Machine-learning estimates, not calculations

| formula | functional | remark | work of separation [J/m²] |
|---|---|---|---|
| RbSmS2(0001) on a RbTbSe2(11-20) substrate | ML-estimated r²SCAN+rVV10 | - | 0.42 |
| Sr(111)/Sr-ended SrZrO3(010) (orthorhombic perovskite structure) | ML-estimated r²SCAN+rVV10 | this method failed a lab check: a work of adhesion's change between two substrates | 0.68 |
| P6/mmm YSi2(10-10) on Pm-3m CsCl(100) | ML-estimated r²SCAN+rVV10 | this method failed a lab check: work of separation | 0.42 |
| P4/mmm MnPt(110) on Fd-3m LaRu2(110) | ML-estimated r²SCAN+rVV10 | - | 3.64 |
| Ce(001)/NiSi(111) (MnP structure) | ML-estimated r²SCAN+rVV10 | this method has passed no lab check, and failed one on pairs that react | 3.24 |
| NbRh3(100) on a LaScO3(100) substrate | ML-estimated r²SCAN+rVV10 | this method failed a lab check: work of separation | 2.08 |
| Ti6Ge5(010) on an Ir(100) substrate | ML-estimated r²SCAN+rVV10 | - | 5.22 |
| PdCoO2(0001) on a ZnPtF6(01-12) substrate | ML-estimated r²SCAN+rVV10 | this method failed a lab check: work of separation | 1.51 |
| NbSb2(10-1) on a monoclinic MoO2(10-1) substrate | ML-estimated r²SCAN+rVV10 | - | 1.08 |
| NaMgF3(001) on a SiC(110) (F-43m) substrate | ML-estimated r²SCAN+rVV10 | - | 2.17 |
| P63/mcm Zr5Ge3(10-10) on P63/mmc Ti2AlC(0001) | ML-estimated r²SCAN+rVV10 | - | 3.98 |
| Sn(101) on an AgAlS2(101) substrate | ML-estimated r²SCAN+rVV10 | this method failed a lab check: work of separation | 0.75 |
| Pd(001) on MgWO4(−111) (wolframite structure) | ML-estimated r²SCAN+rVV10 | this method failed a lab check: a work of adhesion's change between two substrates | 0.94 |
| CuAu(101)/Sc-ended ScB2(0001) (aluminium diboride structure) | ML-estimated r²SCAN+rVV10 | this method has passed no lab check, and failed one on pairs that react | 3.44 |
| BaHfN2(001) on a CdTe(100) substrate | ML-estimated r²SCAN+rVV10 | - | 0.84 |
| Ti(10-10) on a SrZrN2(10-14) substrate | ML-estimated r²SCAN+rVV10 | this method failed a lab check: work of separation | 2.57 |